Estimates, from a fitted model

Columns: ML-estimated Debye temperature [K]; ML-estimated indentation hardness [gigapascals]; ML-estimated bulk modulus [GPa]
La3Ge4Pt4, 232, 4.71, 130
RhSr$_{3}$Se$_{3}$F$_{3}$, 263, 3.25, 62
Nd$_{0.5}$La$_{0.5}$, 151, 0.457, 31
AsAu$_{2}$, 166, 1.67, 110
Ba$_{2}$SeO (P4/nmm, tetragonal), 188, 2.21, 47
Li0.88Nb3O0.2N3.8, 545, 19.0, 260
Ga3Si4Pt4, 282, 8.0, 170
ZnCa$_{3}$TeO$_{6}$, 397, 5.9, 90